| Formula | Space group | Functional | Elastic constant C44 [GPa] |
|---|---|---|---|
| hexagonal YMgGe | P63mc | ML-DFT-r2SCAN | 58.9 |
| cubic Lu4Os7Te6 | Im-3m | ML-DFT-r2SCAN | 71.0 |
| tetragonal TiSe4 | P4/mcc | ML-r2SCAN+rVV10 | 28.9 |
| Ba2Sr14Zn3Cu7Sn12 | P21/m | ML-DFT-r2SCAN | 24.1 |
| CuHfTe2 | R-3m | ML-DFT-r2SCAN | 30.7 |
| tetragonal NiGaGeS4 | I-4 | ML-r2SCAN+rVV10 and r2SCAN | 35.3 |
| hexagonal Ti9GaMo2 | P63/mmc | ML-DFT-r2SCAN | 38.5 |
| monoclinic Ca2Ir2Ge2Ti | C2/m | ML-DFT-r2SCAN | 57.0 |
| hexagonal Ti2In4CuPd2Ru3 | P-62m | ML-DFT-r2SCAN | 46.5 |
| triclinic B16H26Cu2N4O12 | P-1 | ML-r2SCAN+rVV10 | 10.0 |
| tetragonal La8ScGe5 | I-4 | ML-DFT-r2SCAN | 21.9 |
| tetragonal IrAuCu6 | P4/mmm | ML-DFT-r2SCAN | 89.8 |
| orthorhombic La5IrSe4 | Immm | ML-DFT-r2SCAN | 27.3 |
| cubic IrCu3 | Pm-3m | ML-DFT-r2SCAN | 108.5 |
| Ca10HgAl3 | P63/mmc | ML-DFT-r2SCAN | 15.8 |
| NiAg3Ti3S5 | R3 | ML-DFT-r2SCAN | 20.9 |